crystal & space group & case & functional & γ_surf [J/m^2] \\
\hline
FeHC₅O₄ & C2/m & (221̄)-oriented surface & ML-r2SCAN meta-GGA & 0.27 \\
CuLi₂₃Se₆S₂Br₈ & Cm & (001)-oriented surface & ML-r2SCAN meta-GGA & 0.26 \\